About these data: all values are estimated by a machine-learned model of the named method and are neither calculated nor measured. Some random noise has been added.

Applied to a film of Sn(100) on C54-type TiSi2(010) with nitrogen impurities at 4.9e14 cm⁻² at the interface (remark: not checked against measurements), surrogate r2SCAN meta-GGA gives the separation energy per unit area (after relaxation, impurity kept on the side that minimizes the energy) as about 0.7 J/m².
The interstitial trapping energy for sulfur at an interstitial site bound to a vacancy with two Ga on neighbouring lattice sites in Ge (remark: all defects neutral), according to surrogate HSE06 hybrid DFT, is 4.5 eV.
The entry for the vacancy-centred Ga4V cluster in silicon-I after capturing an extra titanium atom between lattice sites records the surrogate HSE06 hybrid DFT capture energy (drop in energy on adding one neutral interstitial to the neutral cluster) as 1.5 eV.
Modelling a layer of Bi(0001) on a substrate of Ta-terminated Ta2AlC(0001) with an amount of phosphorus equivalent to 1.14 ML sandwiched between them (remark: this method has passed no lab check, and failed one on pairs that react) with surrogate r2SCAN+rVV10, one finds that the interfacial work of separation (both surfaces relaxed, impurity retained by the one that binds it more strongly) is about 0.61 J/m².
Property: dopant segregation energy; system: the S_Si substitutional defect at the interface of Cu3Se2 on Si(001) (remark: an idealized interface); surrogate r2SCAN meta-GGA value: -1.9 eV.
